Learned estimates of DFT results for real and hypothetical materials (not simulated directly)

When an yttrium substitutional on barium in Ba$_{2}$MgAs$_{2}$ (space group Cmc2$_{1}$) is calculated with ML-r2SCAN+rVV10 with HSE06 band edges (remark: further charges may be stable), the (+1/0) donor level above the valence band is 1.47 eV.
When CaCo4PbF16 (space group I-4c2) is calculated with ML-r²SCAN, the hole mass is 6.2 m₀.
When amorphous Si79Hf21 oxide is calculated with ML-r2SCAN with HSE06's shift (remark: a learned potential made the glass; this method failed a lab check), the estimated Tauc gap is 6.41 eV.
We ran ML-r²SCAN on a dilute Al solute in Hf (space group P63/mmc) and found that its E$_{sol}$ relative to the pure solute element is -0.63 eV.
When BeIBr (space group Ima2) is calculated with ML-r2SCAN+rVV10, the heat of formation is -0.89 eV atom⁻¹.
When In$_{2}$O$_{2}$Te (space group P6$_{3}$/mmc) is calculated with ML-HSE, the estimated band gap is 0.00 eV.
We ran ML-r2SCAN+U+rVV10 on Sr3Zn2TcO12 (space group Fmm2) and found that its hole mass is 5.6 m₀.
When amorphous Y48Al45Si7 oxide is calculated with ML-HSE (remark: a learned potential made the glass), the estimated E$_{g}$ including tail states is 5.25 eV.
We ran ML-r2SCAN+U on Rb$_{4}$ZnP$_{2}$(0001) surface (space group R$\bar{3}$m) and found that its ionization potential is 2.29 eV.
We ran ML-r²SCAN on dilute-limit N incorporation in bcc W and found that its E$_{sol}$ relative to the pure solute element is 2.31 eV.
We ran ML-r2SCAN with HSE06 band edges on Ta$_{5}$B$_{6}$ on top of diamond(001) (remark: this method failed a lab check) and found that its electron injection barrier is 4.32 eV.
We ran ML-r2SCAN+rVV10 on CuAlSn$_{2}$As$_{4}$(001) surface (space group P$\bar{1}$) and found that its ionization potential is 4.97 eV.